formula & method & remark & formation energy [eV/atom] \\
\hline
amorphous silicon aluminum yttrium oxide (Si0.6Al0.27Y0.13O1.8) & ML-r2SCAN meta-GGA & a learned potential made the glass & -3.1 \\